Surrogate-model predictions

ML-estimated HSE06 run on bixbyite In2O3, single C atom replacing O as a nearest neighbour of a single Cl atom replacing O finished: binding energy for all-neutral constituents = 0.11 eV
ML-predicted r2SCAN run on AlAs (F-43m), B hopping via vacancies, zinc-blende, on Al's site, paired with a vacancy of Al, charge -3 finished: migration barrier = 2.21 eV
estimated HSE06 run on monoclinic HfO2, complex of P in place of one Hf atom and Y at a Hf site finished: reaction energy gain for P_Hf(+1) + Y_Hf(+1) → P_Hf–Y_Hf(+2) = 0.7 eV
ML-estimated HSE06 run on cubic Y2O3 (Ia-3), Cl atom occupying an O site paired with a F_O substitution finished: binding energy (positive if they attract) (Cl_O(+1) + F_O(+1) → Cl_O–F_O(+2)) = -0.11 eV
estimated HSE06 run on rutile TiO2 (P42/mnm), F substituting for O and Sn substituting for Ti side by side finished: binding energy (positive if they attract) (F_O(0) + Sn_Ti(0) → F_O–Sn_Ti(0)) = -0.01 eV
estimated HSE06 run on wurtzite ZnO (P63mc), S on O's site next to interstitial Ni finished: binding energy in the neutral charge state = 0.15 eV
ML-HSE06 run on β-Si3N4, nearest-neighbour pair of one Ga atom in place of a host Si atom and the N vacancy finished: binding energy (positive if they attract) (between neutral defects) = 4.08 eV
surrogate HSE06 run on zinc-blende ZnS (F-43m), complex of silver at a zinc site and a selenium atom occupying a sulfur site finished: binding energy at E_F = the conduction band's bottom = 0.12 eV
ML-estimated HSE06 run on bulk 2H-MoS2, tantalum in place of one molybdenum atom paired with a Cl_i interstitial finished: stabilization energy of the pair in Ta_Mo(-1) + Cl_i(0) → Ta_Mo–Cl_i(-1) = 0.35 eV
ML-predicted r2SCAN run on fluorite-type NiSi2, Ge_Si–V_Si complex finished: long-range migration barrier = 1.63 eV
ML-estimated HSE06 run on monoclinic ZrO2 (P21/c), substitutional Ga on the Zr site as a nearest neighbour of As at a site normally held by O finished: association energy for As_O(-1) + Ga_Zr(-1) → As_O–Ga_Zr(-2) = 0.79 eV
ML-estimated HSE06 run on diamond-cubic Ge (Fd-3m), first-neighbour pair formed by an interstitial F atom and the Sn_Ge substitutional defect (remark: shallow levels aren't counted) finished: ε(+1/-1) − E_V = 0.12 eV
estimated HSE06 run on wurtzite GaN, Na on Ga's site next to interstitial F (remark: shallow levels aren't counted) finished: transition level below conduction band (-1/-2) = 1.59 eV
ML-estimated HSE06 run on HfZrO4 (Pc), C-on-Hf substitution directly beside Sr at a site normally held by Hf, an ordered alloy finished: binding energy (positive if they attract) (C_Hf(0) + Sr_Hf(0) → C_Hf–Sr_Hf(0)) = 1.98 eV
ML-HSE06 run on SiC, Mg interstitial carrying total charge +2, 3C finished: energy barrier for diffusion (excluding formation) = 2.44 eV
ML-estimated HSE06 run on alpha-quartz SiO2 (P3221), nearest-neighbor pair of a Sc atom occupying a Si site and a Ga_Si substitution finished: pair binding energy (Ga_Si(0) + Sc_Si(+1) → Ga_Si–Sc_Si(+1)) = 1.03 eV